# Learned estimates of DFT results (not first-principles results)

ML-r2SCAN gives a solid solution of magnesium in iridium at a temperature of 600 K a ΔG_seg at grain boundaries of -0.41 eV. ML-r2SCAN predicts that a solid solution of zirconium in aluminum at a temperature of 900 K has a ΔG_seg at grain boundaries of -0.42 eV. ML-r2SCAN gives a solid solution of hydrogen in ruthenium at a temperature of 400 K a ΔG_seg at grain boundaries of -0.53 eV. ML-r2SCAN gives Cl in Al at 400 K a ΔG_seg at grain boundaries of -1.40 eV. ML-r2SCAN predicts that a solid solution of antimony in silver at a temperature of 750 K has a ΔG_seg at grain boundaries of -0.15 eV. ML-r2SCAN gives a solid solution of platinum in cobalt at a temperature of 650 K a ΔG_seg at grain boundaries of -0.30 eV. ML-r2SCAN predicts that As in Ni at 700 K has a ΔG_seg at grain boundaries of -0.62 eV. ML-r2SCAN predicts that a solid solution of sulfur in aluminum at a temperature of 850 K has a ΔG_seg at grain boundaries of -1.02 eV.